Surrogate-model predictions

I4/mmm zirconium trialuminide (001) grown on P63mc molybdenum mononitride (10-10) by surrogate r²SCAN+rVV10 => work of separation 3.7 J/m²
Fm-3m platinum(110) grown on I4/mmm terbium oxytelluride (103) by surrogate r²SCAN+rVV10 (remark: this method failed a lab check: work of separation) => work of separation 2.35 J/m²
I4/mmm molybdenum disilicide (001) grown on Fm-3m silver(110) by surrogate r²SCAN+rVV10 => work of separation 2.07 J/m²
P-43m copper tantalum telluride (110) grown on C2/m zinc pyrovanadate (110) by surrogate r²SCAN+rVV10 => work of separation 0.5 J/m²
Fm-3m ThGe(100) on Fd-3m TiW(110) [bcc (110)] by surrogate r²SCAN+rVV10 => work of separation 3.05 J/m²
Fm-3m calcium(100) grown on Fm-3m barium magnesium tungstate (110) by surrogate r²SCAN+rVV10 (remark: this method failed a lab check: work of separation) => work of separation 1.58 J/m²
P-62m tantalum nitride (11-20) grown on Pm-3m cobalt aluminide (100) by surrogate r²SCAN+rVV10 => work of separation 4.25 J/m²
Pm-3m YbIn(110) grown on P63/mmc thulium(0001) by surrogate r²SCAN+rVV10 => work of separation 2.24 J/m²
P-3m1 Co2AlSi2(0001) grown on Pm-3m SrHg(100) by surrogate r²SCAN+rVV10 => work of separation 2.3 J/m²
I4/mmm Ca4Sb2O(001) grown on Fm-3m lithium chloride (100) by surrogate r²SCAN+rVV10 => work of separation 0.31 J/m²
Im-3m Ta(110) on P6/mmm NdGa2(0001) by surrogate r²SCAN+rVV10 => work of separation 3.49 J/m²
Pnma SrCO3(101) on Fd-3m La2Zr2O7(110) by surrogate r²SCAN+rVV10 => work of separation 0.84 J/m²
Fd-3m LaPt2(100) grown on F-43m zinc sulfide (110) by surrogate r²SCAN+rVV10 (remark: this method failed a lab check: work of separation) => work of separation 1.62 J/m²
P4/nmm LaSF(101) on P213 ZrOS(100) by surrogate r²SCAN+rVV10 => work of separation 1.49 J/m²
P6/mmm niobium diboride (10-11) grown on Pm-3n trichromium silicide (110) by surrogate r²SCAN+rVV10 => work of separation 4.86 J/m²
P4/nmm calcium hydride chloride (001) grown on P4/nmm lanthanum oxychloride (001) by surrogate r²SCAN+rVV10 => work of separation 0.2 J/m²
F-43m YNiSb(110) grown on P21/m hafnium trisulfide (001) by surrogate r²SCAN+rVV10 => work of separation 1.16 J/m²
K(110) on GaN(11−20) (wurtzite structure) by surrogate r²SCAN+rVV10 (remark: this method failed its lab check) => work of separation 0.81 J/m²
P-3m1 platinum ditelluride (0001) grown on P63/mcm Hf5Al3N(0001) by surrogate r²SCAN+rVV10 => work of separation 1.91 J/m²
Cmce CoGe2(110) on Cmcm ScGe(010) by surrogate r²SCAN+rVV10 => work of separation 2.46 J/m²
F-43m HoAuSn(110) grown on Fm-3m sodium chloride (100) by surrogate r²SCAN+rVV10 => work of separation 0.47 J/m²
Cmcm niobium monoboride (111) grown on P-3m1 SrMg2Sb2(10-11) by surrogate r²SCAN+rVV10 (remark: this method failed a lab check: work of separation) => work of separation 1.71 J/m²
Pnma dinickel germanide (100) grown on I4/mmm TiGa3(112) by surrogate r²SCAN+rVV10 => work of separation 2.7 J/m²
P-31c Ti6O(0001) grown on Fm-3m gold(111) by surrogate r²SCAN+rVV10 => work of separation 4.63 J/m²